- Ti2FeRh (space group Fm-3m), (111) surface: ML-r2SCAN meta-GGA work function Φ 3.64 eV